Rough figures, taken from calculations and perturbed at random

The Zr_Al-Cl_O associate in alpha-alumina in R-3c was studied in approximate DFT-HSE06 (remark: Cl_O–Zr_Al(-2) has rearranged away from the named sites; the host may rearrange around Cl_O–Zr_Al(-2); some electrons of Cl_O–Zr_Al(-3) may be the host's own), where its transition level below conduction band (-2/-3) equals 0 eV.